# Properties predicted by machine learning for materials that may not exist

Sr₂Pd₄ZnGa₃ (space group P4̄m2, tetragonal)
functional: ML-DFT (r2SCAN)
formation energy: -0.71 eV/atom